Estimated by a model fitted to DFT

ML-predicted HSE06 gives Na on Hf's site next to Ta on Hf's site in HfZrO4 (Pc) (an ordered alloy) a binding energy E_b for Na_Hf′′′ + Ta_Hf′ -> (Na_Hf–Ta_Hf)′′′′ (> 0 is attractive) of -0.28 eV.
ML-predicted HSE06 gives a tungsten–carbon defect pair (W_Ga–Cᵢ) in wurtzite GaN a binding energy E_b for W_Ga× + Cᵢ′ -> (W_Ga–Cᵢ)′ (> 0 is attractive) of 2.11 eV.
ML-predicted HSE06 predicts that a boron–chlorine defect pair (B_Si–Clᵢ) in 3C-SiC (F4̄3m) has a binding energy E_b for Fermi energy at the conduction band edge (> 0 is attractive) of 1.64 eV.
estimated HSE06 gives a beryllium–iron defect pair (Beᵢ–Feᵢ) in diamond cubic Si (Fd3̄m) a binding energy E_b for Fermi energy at the conduction band edge (> 0 is attractive) of 0.63 eV.
ML-predicted HSE06 predicts that Ta on Hf's site next to W on Hf's site in HfO2 (Pca21) has a binding energy E_b for Fermi level at the host's own trapped hole's level (> 0 is attractive) of -0.03 eV.
ML-estimated HSE06 predicts that a carbon–carbon defect pair (C_O–C_O) in zincite (ZnO) has a binding energy E_b for C_O× + C_O•• -> (C_O–C_O)•• (> 0 is attractive) of 3.18 eV.
estimated HSE06 predicts that a rhenium–sulfur defect pair (Re_Si–S_N) in beta-Si₃N₄ has a binding energy E_b for Re_Si′ + S_N• -> (Re_Si–S_N)× (> 0 is attractive) of 1.81 eV.
ML-estimated HSE06 gives a beryllium–phosphorus defect pair (Be_Sn–P_O) in rutile SnO₂ (P4₂/mnm) a binding energy E_b for Fermi energy at the conduction band edge (> 0 is attractive) of 0.76 eV.
ML-HSE06 gives B on Si's site next to interstitial N in α-quartz SiO2 (P3221) a binding energy E_b for B_Si′ + Nᵢ• -> (B_Si–Nᵢ)× (> 0 is attractive) of 2.75 eV.
estimated HSE06 predicts that Nb on Zn's site next to Ta on In's site in InGaZnO4 (P2/m) (an ordered alloy) has a binding energy E_b for Nb_Zn•• + Ta_In•• -> (Nb_Zn–Ta_In)•••• (> 0 is attractive) of -0.92 eV.
surrogate HSE06 predicts that Na on Ga's site next to interstitial Mn in β-Ga2O3 (C2/m) has a binding energy E_b for Fermi energy at mid-gap (> 0 is attractive) of 2.24 eV.
ML-HSE06 predicts that a bromine–sulfur defect pair (Br_N–S_N) in BN (F4̄3m) has a binding energy E_b for Br_N× + S_N• -> (Br_N–S_N)• (> 0 is attractive) of 0.12 eV.
ML-estimated HSE06 gives the lithium–vacancy pair (Li_C–Va_C) in C (Fd3̄m) a binding energy E_b for Li_C′ + Va_C′ -> (Li_C–Va_C)′′ (> 0 is attractive) of 7.08 eV.
estimated HSE06 gives a manganese–phosphorus defect pair (Mn_Si–P_N) in sinoite (Si₂N₂O) a binding energy E_b for Fermi energy at the conduction band edge (> 0 is attractive) of -0.36 eV.
estimated HSE06 predicts that an antimony–copper defect pair (Sb_Ge–Cuᵢ) in diamond-cubic Ge (Fd3̄m) has a binding energy E_b for Sb_Ge• + Cuᵢ• -> (Sb_Ge–Cuᵢ)•• (> 0 is attractive) of -0.32 eV.
surrogate HSE06 gives a beryllium–chlorine defect pair (Be_Al–Cl_O) in alpha-Al₂O₃ a binding energy E_b for Be_Al′ + Cl_O• -> (Be_Al–Cl_O)× (> 0 is attractive) of 1.54 eV.